The (132) facet of BaMgAuZn2 (Imm2) was studied in ML-DFT-r2SCAN, where its r2SCAN-calculated adsorption energy E_ads for H2O equals -0.73 eV. The (100) facet of Ba3La9O15N (Pm) was studied in an ML model of the study of adsorption in HSE06+D4 (starting from r²SCAN's structures), where its HSE06+D4 adsorption energy of hydrogen equals -0.39 eV. Within ML-RPBE, the (110) facet of Cs2PbTe2 (Ibam) is found to have an E_ad of O using RPBE of 1.50 eV. The (210) facet of HfCrGe (Pnma) was studied in ML-RPBE, where its E_ad of S using RPBE equals -2.48 eV. The (10-11) facet of CaLi3MnRu3O12 (R-3) was studied in an ML model of the study of adsorption in HSE06+D4 (starting from r²SCAN's structures), where its ΔE_ads(CO) at the HSE06-D4 level equals -1.61 eV. The (021) facet of Ti2ZrO (Cc) was studied in ML-RPBE, where its E_ad of N using RPBE equals -3.13 eV. The (10-11) facet of La2B3C2 (P-62m) was studied in ML-RPBE, where its DFT-RPBE OH adsorption energy equals -2.00 eV. The (010) facet of TiZnSi (Cmcm) was studied in an ML model of the study of adsorption in HSE06+D4 (starting from r²SCAN's structures), where its ΔE_ads(OH) at the HSE06-D4 level equals -0.49 eV. Within ML-BEEF-vdW, on RPBE's structures, the (30-1) surface of La2PtSn2 (C2/m) is found to have an adsorption energy ΔE_N calculated with the BEEF-vdW functional of -0.85 eV. The (001) surface of Sr2Ca3N3P2 (Pnma) was studied in an ML model of the study of adsorption in HSE06 (starting from r²SCAN's structures), where its energy of adsorption of CO from the Heyd–Scuseria–Ernzerhof (HSE06) functional equals -1.29 eV. The (110) facet of BeS (F-43m) was studied in ML-RPBE, where its E_ad of O using RPBE equals 1.52 eV. The (10-1) surface of Sr2SnGe (P21/m) was studied in an ML model of the study of adsorption in HSE06 (starting from r²SCAN's structures), where its E_ad of S using HSE06 equals -1.89 eV.